Compound, Symmetry, Method, Hole effective mass along the c axis [m₀]
K2SnOF4, Cmcm, ML-r2SCAN+rVV10, 5.0
Hg2Bi2O5, Ima2, ML-r2SCAN, 2.09
PbCaF4, Pnma, ML-r2SCAN+rVV10, 5.1
Li5SbS4, P2, ML-r2SCAN, 1.10
LiTiAsO4, C2, ML-r2SCAN+U, 1.88
TaNbSi2N6, Pm, ML-r2SCAN, 1.95
CuGaS2 (copper gallium disulfide), Fdd2, ML-r2SCAN, 1.19
H3In3WO8, R-3m, ML-r2SCAN, 4.3
Li9Ca2MgOF13, I4/mmm, ML-r2SCAN, 7.8
SrVSbF6, P3, ML-r2SCAN+U+rVV10, 17.5
ZrMn3Bi2P3O17, R3, ML-r2SCAN+U, 7.3
LaMoN3, Cmcm, ML-r2SCAN, 0.96
K5Ga2Fe2Cl14, P-1, ML-r2SCAN+U+rVV10, 13.5
KZnYTe3, Cmcm, ML-r2SCAN+rVV10, 1.21
Sr(H2Se)(SeH)2, Pmc21, ML-r2SCAN+rVV10, 1.95
BaAg2GeS4, I-42m, ML-r2SCAN, 0.84
SrGd4Al4TiO15, Cmmm, ML-r2SCAN, 2.38
Rb3Ba2US6, C2/m, ML-r2SCAN+rVV10, 32
MgSnSe3, Cmc21, ML-r2SCAN+rVV10, 1.20
Ga2CCl2, P-3m1, ML-r2SCAN+rVV10, 6.8
Cs2KRhI6, P-3m1, ML-r2SCAN+rVV10, 2.86
ScCuSe2, R-3m, ML-r2SCAN+rVV10, 0.60
BaAlIO6, P312, ML-r2SCAN, 6.3
AgCdSbSe4, I-4, ML-r2SCAN, 0.88
CaGaSbSe, R3m, ML-r2SCAN+rVV10, 1.19
CaY2O4, Imm2, ML-r2SCAN, 2.71
NbPaO5, P21/c, ML-r2SCAN, 2.26
LiPrO2, P21/c, ML-r2SCAN, 1.52
BaTa2O3(AsO4)2, R-3c, ML-r2SCAN, 5.9
Ta2O2(SO4)3, Pna21, ML-r2SCAN, 19.3
Ag2HfTeO6, R-3, ML-r2SCAN, 3.5
Na2HfAl3F15, Cc, ML-r2SCAN, 18.9